Machine-learned estimates follow: all values approximate what the named method would give, and none is a calculation or measurement. Some random noise has been added.

Within the ML-estimated r2SCAN approximation, the relaxed film-substrate work of separation for orthorhombic perovskite-type LaInO3(010) covered first with 1.0e15 O atoms per square centimetre and then with Ag(111) (remark: not checked against measurements) takes the value 1.44 J/m2.
The ML-estimated r2SCAN+rVV10 result for the work of separation of NiAl(110) on B-ended aluminium diboride-type ZrB2(0001) with 11.5 atoms/nm² of O between them (remark: this method has passed no lab check, and failed one on pairs that react) is 1.4 J/m².
The table lists the ML-estimated r2SCAN+rVV10 relaxed work of adhesion for the Pt(001)/Li-ended γ-LiAlO2-type LiAlO2(101) stack with 9.6e14 atoms/cm² of S between the layers (remark: this method failed a lab check: a work of adhesion's change between two substrates) as 0.56 J/m2.
For reference, the ML-estimated HSE06 defect-pair binding energy for the nearest-neighbour pair of the F monovacancy and Sb occupying one Ca site in CaF2 (remark: all defects neutral) is -0.03 eV.
The ML-estimated r2SCAN data give the segregation energy (minimum dopant energy over interface sites minus its energy within the semiconductor) for an interstitial Ru atom sitting between the Ta film and the Si(110) surface (remark: an idealized interface) as -3.06 eV.
ML-estimated r2SCAN+rVV10 | the interface between Sn(100) and β-YF3-type YF3(010) containing B at 12.7 atoms per nm² (remark: this method failed a lab check: a work of adhesion's change between two substrates) | relaxed work of separation (cost per unit area of detaching the film, with the impurity on the more favourable face) | 0.4 J/m²
For S on the Ge sublattice at the plane of contact between Hf3Ge2 and Ge(110) (remark: an idealized interface), the ML-estimated r2SCAN segregation energy (negative when the best interface site is more stable than a site inside the semiconductor) is -3.4 eV.
Property: interfacial dopant segregation energy; system: the Er5Si3/Ge(001) interface with B at a site normally held by Ge (remark: an idealized interface); ML-estimated r2SCAN value: -0.65 eV.
With exchange and correlation described by ML-estimated r2SCAN, the segregation energy per atom (most stable interface position minus a position inside the semiconductor) for an interface between TiNi2Ga and Si(001) containing interstitial Au (remark: an idealized interface) is -2.1 eV.
Checked the ML-estimated HSE06 defect binding energy (pair and separate parts all uncharged, positive means bound) for Be at a site normally held by Ge in the first coordination shell of interstitial Mo in germanium and got 1.52 eV.
For Cr at an interstitial site next to substitutional Se on the Si site in Si (Fd-3m), we find the ML-estimated HSE06 pair binding energy (energy of the isolated neutral defects minus that of the neutral pair) to be 0.60 eV.
Based on ML-estimated r2SCAN, the interfacial segregation energy (energy at the preferred interface site, taking the semiconductor interior as zero) for Ga occupying one Ge site sitting between the amorphous SiO2 film and the Ge(001) surface (remark: an idealized interface; a learned potential made the glass) is estimated at -0.6 eV.
